Rough figures, taken from calculations and perturbed at random

Task: estimate the approximate HSE result for Mg incorporated on the Hf sublattice next to La incorporated on the Hf sublattice in Hf1 O2 (No. 29).
Answer: binding energy (positive if they attract) (La_Hf(-1) + Mg_Hf(-2) → La_Hf–Mg_Hf(-3)) 0.05 eV

Q: What does approximate HSE give for O in an interstitial position next to Al incorporated on the Si sublattice in 4H-SiC?
A: The binding energy (positive if they attract) (Al_Si(-1) + O_i(-2) → Al_Si–O_i(-3)) is -0.95 eV.

Q: What does approximate HSE give for La incorporated on the Al sublattice next to Ga incorporated on the Al sublattice in corundum (Al₂O₃)?
A: The binding energy (positive if they attract) (Fermi level at mid-gap) is -0.08 eV.

Q: What does approximate HSE give for H in an interstitial position next to substitutional Pd in diamond cubic Si (No. 227)?
A: The binding energy (positive if they attract) (Pd_Si(0) + H_i(+1) → Pd_Si–H_i(+1)) is 1.11 eV.